ML estimates for real and hypothetical materials (not simulated directly)

Q: What does ML-r²SCAN give for a single Sc ↔ Y site swap in orthorhombic Mg$_3$Sc$_2$Y$_3$ [Immm] (charge: 0)?
A: The energy to exchange two nearby atoms is 0.03 eV.

Task: estimate the ML-r2SCAN+rVV10 result for amorphous Si$_{0.52}$C$_{0.38}$H$_{0.1}$ (2.538 g/cm3) (remark: a learned potential made the glass).
Answer: formation energy 0.18 eV/atom

Q: What does ML-r²SCAN give for amorphous Ag55In39Zn6 oxide (remark: a learned potential made the glass)?
A: The static dielectric constant is 16.3.

Q: What does ML-r²SCAN give for monoclinic HfNb$_2$Rh$_2$ [P2$_1$/m]?
A: The plasma frequency is 3.71 eV.

Task: estimate the ML-r2SCAN with HSE06 band edges result for Ca2N on AlGaN2(10-10) (remark: this method failed a lab check).
Answer: electron barrier 1.94 eV

Task: estimate the ML model of a dielectric-dependent hybrid with spin–orbit coupling result for the β-AlInSe$_3$/β-Ga$_{1.25}$Al$_{0.75}$O$_3$ interface on β-Al$_{0.25}$Ga$_{1.75}$O$_3$(010) (remark: this method failed a lab check).
Answer: hole barrier from the first layer into the second 0.33 eV

Task: estimate the ML-r²SCAN result for rhombohedral PoS$_3$Zn$_4$ [R3m].
Answer: electronic permittivity 6.78

Q: What does an ML model of a dielectric-dependent hybrid with spin–orbit coupling give for the β-Ga$_2$O$_3$/β-Ga$_{0.5}$Al$_{1.5}$O$_3$ interface on β-Al$_{0.75}$Ga$_{1.25}$O$_3$(001) (remark: this method failed a lab check)?
A: The electron barrier from the first layer into the second is 1.36 eV.